Estimates for ideal, clean interfaces

* cubic Ge(110)/cubic LiBr(100): ML-predicted r2SCAN+rVV10 work of interfacial separation 0.3 J m-2
* Pm-3m HoTl(100) on Pnma SrCaSi(100): ML-predicted r2SCAN+rVV10 (remark: this method failed a lab check: work of separation) work of interfacial separation 1.5 J m-2
* Ccce AuSn4(010) on F-43m YPtSb(100): ML-predicted r2SCAN+rVV10 (remark: this method failed a lab check: work of separation) work of interfacial separation 1.7 J m-2
* tetragonal NbP(101)/wurtz-stannite Cu₂ZnSiS₄(110): ML-predicted r2SCAN+rVV10 (remark: this method failed a lab check: work of separation) work of interfacial separation 0.8 J m-2
* cubic V₃Si(110)/hexagonal ScB₂(101̄1): ML-predicted r2SCAN+rVV10 work of interfacial separation 3.8 J m-2
* rhombohedral LiTaO₃(112̄0)/thortveitite-type In₂Si₂O₇(010): ML-predicted r2SCAN+rVV10 work of interfacial separation 1.4 J m-2
* cubic Mg₃NF₃(100)/monoclinic BiSe₂(100): ML-predicted r2SCAN+rVV10 work of interfacial separation 0.6 J m-2
* Im-3m V(100) on P4/mmm PdHg(111): ML-predicted r2SCAN+rVV10 work of interfacial separation 3.6 J m-2
* cubic CoSi₂(110)/hexagonal Nb₅N₆(0001): ML-predicted r2SCAN+rVV10 work of interfacial separation 2.5 J m-2
* tetragonal Ti₂N(110)/orthorhombic V₆Si₅(011): ML-predicted r2SCAN+rVV10 work of interfacial separation 4.5 J m-2
* rhombohedral Y₂C(0001)/tetragonal NbTe₄(110): ML-predicted r2SCAN+rVV10 work of interfacial separation 2.3 J m-2
* fcc Au(100)/cubic CaTe(100): ML-predicted r2SCAN+rVV10 (remark: this method failed a lab check: work of separation) work of interfacial separation 1.1 J m-2
* hexagonal Ta₂GaC(0001)/cubic Fe₄N(100): ML-predicted r2SCAN+rVV10 work of interfacial separation 5.3 J m-2
* WC-type ZrTe(101̄1)/body-centered tetragonal In(001): ML-predicted r2SCAN+rVV10 work of interfacial separation 1.9 J m-2
* Pm-3m NbO(100) on C2/m Ni3Sn4(001): ML-predicted r2SCAN+rVV10 work of interfacial separation 2.9 J m-2
* Pnnm CuSe2(001) on P-62m Pd2Si(10-10): ML-predicted r2SCAN+rVV10 work of interfacial separation 1.9 J m-2
* hexagonal Co(0001)/half-Heusler YPtSb(100): ML-predicted r2SCAN+rVV10 (remark: this method failed a lab check: work of separation) work of interfacial separation 2 J m-2
* 4H SiC(0001)A/rock-salt NaI(100): ML-predicted r2SCAN+rVV10 work of interfacial separation 0.4 J m-2
* fcc Cu(100)/rhombohedral CaPdF₆(101̄1): ML-predicted r2SCAN+rVV10 (remark: this method failed a lab check: work of separation) work of interfacial separation 2.5 J m-2
* P-6m2 WN(10-10) on I4/mcm TlInTe2(100): ML-predicted r2SCAN+rVV10 (remark: this method failed a lab check: work of separation) work of interfacial separation 0.4 J m-2
* hexagonal Co(0001)/cubic ScAuSn(100): ML-predicted r2SCAN+rVV10 (remark: this method failed a lab check: work of separation) work of interfacial separation 2.9 J m-2
* tetragonal Cr₅B₃(112)/bcc V(100): ML-predicted r2SCAN+rVV10 work of interfacial separation 5.6 J m-2
* hexagonal InGaO₃(101̄2)/SiO₂(101) (I4̄2d): ML-predicted r2SCAN+rVV10 work of interfacial separation 2.4 J m-2
* tetragonal WSi₂(001)/cubic RbCl(100): ML-predicted r2SCAN+rVV10 (remark: this method failed a lab check: work of separation) work of interfacial separation 0.4 J m-2